Machine-learning estimates, not calculations

Compound & Case & Functional & Remark & Ε(+2/+1) referenced to the valence band edge [eV] \\
\hline
β-Ga2O3 & complex of P in place of one Ga atom and Sr at a Ga site & surrogate HSE06 & shallow levels aren't counted & 0.39 \\